Surrogate-model predictions

I-42d MgSiAs2(101) on F-43m TiPtGe(100) was studied in ML-estimated r2SCAN+rVV10, where its work of interfacial separation equals 1.93 J/m².
Within ML-estimated r2SCAN+rVV10, Cu3Au(111)/B6O(10-11) (remark: this method failed a lab check: work of separation) is found to have a work of interfacial separation of 2.84 J/m².
A15 W(111)/Sm(0001) was studied in ML-estimated r2SCAN+rVV10, where its work of interfacial separation equals 3.84 J/m².
LiAlGe(110)/P2O5(100) was studied in ML-estimated r2SCAN+rVV10, where its work of interfacial separation equals 0.44 J/m².
Within ML-estimated r2SCAN+rVV10, SiO2(101) [P41212]/NdBO3(100) is found to have a work of interfacial separation of 2.69 J/m².
V3S(100)/ZnWO4(010) was studied in ML-estimated r2SCAN+rVV10 (remark: this method failed a lab check: work of separation), where its work of interfacial separation equals 2.04 J/m².
YCu5(10-10)/LiC(101) was studied in ML-estimated r2SCAN+rVV10 (remark: this method failed a lab check: work of separation), where its work of interfacial separation equals 1.39 J/m².
the V2O5(001)–W(110) interface was studied in ML-estimated r2SCAN+rVV10 (remark: this method failed a lab check: a work of adhesion's change between two substrates), where its work of separation (WoS) equals 2.24 J/m².